formula, space group, system, method, remark, result
cobalt monoboride (CoB), F-43m, -, ML-HSEsol, without LO-TO splitting, top optical phonon 734 cm-1
amorphous zirconium tin hafnium aluminum oxide (Zr0.44Sn0.31Hf0.13Al0.12O1.94), -, -, ML-r2SCAN, a learned potential made the glass, static dielectric constant 17.9
CsRb4SnP3, Cm, -, ML-r2SCAN+rVV10, -, mean lattice thermal conductivity with one isotope of each element at 300 K by the Boltzmann equation in r2SCAN 0.48 W/(m K)
Mo(110) coating on Sr-ended orthorhombic perovskite-structured SrSnO3(010), -, -, ML-r2SCAN+rVV10, this method failed a lab check, work of separation 1.14 J/m²
Hf(0001)–single-layer arsenene interface, -, -, ML-r2SCAN+rVV10 with HSE06 band edges, this method failed a lab check, electron barrier 1.07 eV
monolayer Bi2Te3 on Co(0001), -, -, ML-r2SCAN+rVV10, -, unrelaxed work of separation 1.39 J/m²
amorphous aluminum silicon tellurium oxide (Al0.86Si0.11Te0.03O1.57), -, -, ML-r2SCAN, a learned potential made the glass, static dielectric constant 8.3
Fe(110) coating on rutile-structured ZnF2(100), -, -, ML-r2SCAN+rVV10 with HSE06 band edges, -, electron barrier 1.75 eV
Zr3Pt3Al2Sn, Imm2, "neutral aluminum vacancy, Al-rich growth conditions", ML-r2SCAN, -, defect formation energy 3.32 eV
SrIn2O4, Pnma, Cl on O's site, ML-r2SCAN with HSE06 band edges, further charges may be stable, transition level above valence band (+1/0) 3.47 eV
Cs2Li2TiS4, P42/mcm, -, ML-r2SCAN+rVV10, -, mean lattice thermal conductivity with one isotope of each element at 300 K by the Boltzmann equation in r2SCAN 1.45 W/(m K)
amorphous Ti68Si32 oxynitride with 14% N, -, -, ML-HSE06, a learned potential made the glass, estimated gap with tail states 3.26 eV